Surrogate-model predictions

- diamond, silicon on the carbon site paired with a C_i interstitial: ML-estimated HSE06 binding energy in the neutral charge state 1.21 eV
- cubic Y2O3, nearest-neighbor pair of a sodium atom at an interstitial site and a missing yttrium atom: ML-HSE06 charge-conserving binding energy for v_Y(-3) + Na_i(+1) → v_Y–Na_i(-2) 2.35 eV
- zinc-blende GaAs, vacancy-assisted C on As sites (with V_As) with charge 0: estimated r2SCAN migration energy 2.6 eV
- zinc-blende BAs, Zr_B-Li_i pair: estimated HSE06 binding energy of the neutral pair 0.31 eV
- monoclinic HfO2, nearest-neighbor pair of a Mn_i interstitial and Ca replacing a Hf atom: surrogate HSE06 binding energy (positive if they attract) (Ca_Hf(-2) + Mn_i(0) → Ca_Hf–Mn_i(-2)) 0.36 eV
- YF3, 0 state of the interstitial Pd atom, orthorhombic: ML-estimated r2SCAN migration energy 0.82 eV
- wurtzite ZnO, Mo on Zn's site next to Sr on Zn's site: estimated HSE06 (remark: shallow levels aren't counted) transition level above valence band (+3/+2) 0.84 eV
- CdTe (space group F-43m), migration of interstitial sulfur, zinc-blende, charge +2: ML-r2SCAN migration energy 0.7 eV
- 3C-CSi, vanadium atom occupying a silicon lattice site complexed with a carbon-on-silicon antisite defect: estimated HSE06 binding energy of the complex (positive if bound) for neutral defects 0.19 eV
- beta-Ga2O3, nearest-neighbor pair of a N atom at an interstitial site and Zn in place of one Ga atom: ML-HSE06 binding energy for Zn_Ga(-1) + N_i(+1) → Zn_Ga–N_i(0) 0.77 eV
- bixbyite Sc2O3, interstitial Cu next to interstitial H: ML-HSE06 (remark: shallow levels aren't counted) E(+2/0) − E_VBM 3.41 eV
- cubic AlAs, extra, interstitial As atom beside a Ge atom occupying an Al site: estimated HSE06 (remark: shallow levels aren't counted) transition level above valence band (+1/0) 0.6 eV
- Si2N2O (space group Cmc21), Se_N-H_i complex: ML-estimated HSE06 stabilization energy of the pair in Se_N(+1) + H_i(-1) → Se_N–H_i(0) 1.74 eV
- c-Si, Pt on Si's site next to interstitial N: ML-HSE06 (remark: shallow levels aren't counted) transition level above valence band (+1/0) 0.34 eV
- 2H-WSe2, Te on the Se sublattice and one Ni atom in an interstitial position side by side: ML-HSE06 (remark: shallow levels aren't counted) location of ε(+1/0) above the valence band edge 0.76 eV
- HfSiO4 (space group I41/amd), +5 state of mobile interstitial Nb, zircon-type: ML-predicted r2SCAN long-range migration barrier 1.24 eV
- zinc-blende GaSb (space group F-43m), nearest-neighbor pair of Si in place of one Ga atom and Mn on the Ga site: ML-predicted HSE06 defect-pair binding energy for Mn_Ga(-1) + Si_Ga(+1) → Mn_Ga–Si_Ga(0) 0.27 eV
- ZnSe, diffusing Si interstitials with charge +4, zinc-blende: ML-predicted r2SCAN hopping barrier for long-range diffusion 1.8 eV
- zircon, ZrSiO4, W on Zr's site next to W on Zr's site: ML-HSE06 binding energy for all-neutral constituents 0.33 eV
- bixbyite In2O3 (space group Ia-3), Si on In's site next to interstitial Cr: ML-estimated HSE06 energy gain upon Si_In(+1) + Cr_i(+2) → Si_In–Cr_i(+3) 0.23 eV
- Hf0.5Zr0.5O2 in hafnia's polar orthorhombic form, with Hf and Zr in alternate (001) planes, complex of Na on the Hf site and substitutional Sr on the Hf sublattice: ML-predicted HSE06 (remark: shallow levels aren't counted) transition level above valence band (+1/0) 0.76 eV
- WS2 (space group P63/mmc), Hf atom at an interstitial site with charge +2, bulk 2H: ML-predicted r2SCAN migration barrier 1.6 eV
- tetragonal SrTiO3, Si on Ti's site next to a vacancy of Ti: ML-estimated HSE06 (remark: shallow levels aren't counted) 0/-4 ionization level above the VBM 1.24 eV
- TiC, vacancy-mediated Lu_Ti (V_Ti partner), rock-salt: ML-r2SCAN energy barrier for diffusion (excluding formation) 5.29 eV
- rutile GeO2, Al on the Ge site paired with a Se_O substitution: ML-estimated HSE06 energy lowering upon pairing, Al_Ge(-1) + Se_O(+4) → Al_Ge–Se_O(+3) 2.16 eV
- zinc-blende InP, B on In's site next to a vacancy of In: ML-estimated HSE06 pair binding energy (B_In(0) + v_In(-3) → B_In–v_In(-3)) 0.05 eV
- α-Al2O3, 1NN complex of a single Lu atom replacing Al with I substituting for O: surrogate HSE06 (remark: shallow levels aren't counted) +3/+2 thermodynamic level below the CBM 7.46 eV
- wurtzite GaN (space group P63mc), first-neighbour pair formed by substitutional Al on the Ga site and one Na atom in an interstitial position: ML-predicted HSE06 fixed-charge binding energy (q = +1) 0 eV
- monoclinic ZrO2, Mn atom at an interstitial site beside Na replacing a Zr atom: estimated HSE06 binding energy associated with Na_Zr(-3) + Mn_i(0) → Na_Zr–Mn_i(-3) 0.51 eV
- zinc-blende GaP, Mn on Ga moving with a neighbouring V_Ga [+1]: ML-estimated r2SCAN long-range migration barrier 2.29 eV
- rutile TiO2 (space group P42/mnm), single Co interstitial and substitutional C on the Ti site side by side: ML-estimated HSE06 (remark: shallow levels aren't counted) +2/+1 level below the conduction band minimum 1.11 eV
- Ge (space group Fd-3m), migration of interstitial P, diamond-cubic, charge +3: ML-estimated r2SCAN migration barrier 1.17 eV